# Learned estimates of DFT results for known or invented materials

When Rh2SeSi [Fm-3m] is calculated with ML-r2SCAN, quasi-harmonic to first order, the average linear CTE at 300 K (r2SCAN) is 13.6 ppm/K. When AlPd2Mg [Fm-3m, No. 225] is calculated with ML-r2SCAN, quasi-harmonic to first order, the average linear CTE at 300 K (r2SCAN) is 15.3 ppm/K. We ran ML-r2SCAN+U on W3Sb2O12 [P4/nmm, No. 129] and found that its average linear thermal expansivity at T = 300 K is 9.1 ppm/K. We ran ML-r2SCAN, quasi-harmonic to first order on Pt3Co [P63/mmc, No. 194] and found that its average linear CTE at 300 K (r2SCAN) is 10.6 ppm/K. When Sn3Zr5B [P63/mcm, No. 193] is calculated with ML-r2SCAN, quasi-harmonic to first order, the average linear CTE at 300 K (r2SCAN) is 8.2 ppm/K. When AuO(OH) [P-1] is calculated with ML-r2SCAN, quasi-harmonic to first order, the average linear CTE at 300 K (r2SCAN) is 11.2 ppm/K. We ran ML-r2SCAN, quasi-harmonic to first order on AlCo3O6 [R3, No. 146] and found that its average linear CTE at 300 K (r2SCAN) is 5.4 ppm/K. We ran ML-r2SCAN, quasi-harmonic to first order on ZrSc2Zn10Fe6Ag6 [R-3m] and found that its average linear CTE at 300 K (r2SCAN) is 16.3 ppm/K.